Surrogate-model predictions

Formula & Method & Ideal work of separation (W$_{sep}$) [J/m2] \\
\hline
Cmcm ZrSi$_{2}$ (021)/I4/mcm Hf$_{2}$Si (211) interface & estimated r2SCAN+rVV10 & 3.31 \\
Pnma LaAsTe(001) on P63/mmc WSe2(0001) & estimated r2SCAN+rVV10 & 0.35 \\